Surrogate-model predictions (not calculations)

compound  space group  method  remark  highest zone-center phonon frequency [cm⁻¹]
As₂O₈SiSr  C2/m, #12  ML-r²SCAN  without LO-TO splitting  1015
Nb4Co5As5  I-4  ML-r²SCAN  without LO-TO splitting  319
Tl3Li3Fe3(PO4)4  P1  ML-r2SCAN+U  without LO-TO splitting  1130
In₃Sb₈Te₁₃  P3̄m1, #164  ML-r2SCAN+rVV10  without LO-TO splitting  165
ordered Zr₀.₅Ti₀.₅S₂  Cccm, #66  ML-r2SCAN+rVV10  without LO-TO splitting  383
BiIrO₆  P2₁/c, #14  ML-r²SCAN  without LO-TO splitting  815
Sb2In2Te5  P-3m1  ML-r2SCAN+rVV10  without LO-TO splitting  154
As₁₂O₂₀Te  I23, #197  ML-r2SCANh  without LO-TO splitting  818